Estimates for ideal, clean interfaces

| Formula | Theory | Ideal work of separation (W_sep) [J m-2] |
|---|---|---|
| tetragonal NbIr(100) on a tetragonal Zr₅Te₄(100) substrate | ML-predicted r2SCAN+rVV10 | 2.45 |